ML-r²SCAN+U gives the (110) surface of MnV2O6 (P42/mnm) an ionization potential (IP) of 6.63 eV. ML-r²SCAN+rVV10 gives a (01-12)-oriented surface of ScLiTe2 (P-3m1, No. 164) an ionization potential (IP) of 5.04 eV. ML-r²SCAN+U gives the (100) surface of CeTl2Os2O7F8 (C2/c) an ionization potential (IP) of 7.16 eV. ML-r²SCAN predicts that a (01-12)-oriented surface of Ac3O3N (R32, No. 155) has an ionization potential (IP) of 2.70 eV. ML-r²SCAN predicts that a (211)-oriented surface of B2 barium sulfide has an ionization potential (IP) of 4.08 eV. ML-r²SCAN gives a (011)-oriented surface of AlSi3N5 (P2_1/c, No. 14) an ionization potential (IP) of 5.63 eV. ML-r²SCAN predicts that a (0001)-oriented surface of ScLi3S3 (R-3m, No. 166) has an ionization potential (IP) of 4.50 eV. ML-r²SCAN+U gives a (110)-oriented surface of nickel molybdate (C2/m, No. 12) an ionization potential (IP) of 7.31 eV. ML-r²SCAN predicts that a (01-12)-oriented surface of Sr3KSbO6 (R-3c, No. 167) has an ionization potential (IP) of 3.21 eV. ML-r²SCAN+rVV10 predicts that a (001)-oriented surface of SiAs2O4 (P2_1/m, No. 11) has an ionization potential (IP) of 5.93 eV. ML-r²SCAN+U+rVV10 predicts that a (101)-oriented surface of Y4PdO8 (Cmmm, No. 65) has an ionization potential (IP) of 5.58 eV. ML-r²SCAN+rVV10 predicts that a (213)-oriented surface of hafnium tetrafluoride (I4/mmm, No. 139) has an ionization potential (IP) of 10.17 eV. ML-r²SCAN predicts that a (10-1)-oriented surface of NbTiBiO6 (P2_1, No. 4) has an ionization potential (IP) of 6.86 eV. ML-r²SCAN predicts that a (111)-oriented surface of Rb2SiH6 (Fm-3m, No. 225) has an ionization potential (IP) of 3.91 eV. ML-r²SCAN gives a (10-2)-oriented surface of TaCaO4 (P2_1/c, No. 14) an ionization potential (IP) of 6.22 eV. ML-r²SCAN+U+rVV10 predicts that a (011)-oriented surface of Nb2PdS6 (P-1, No. 2) has an ionization potential (IP) of 6.05 eV.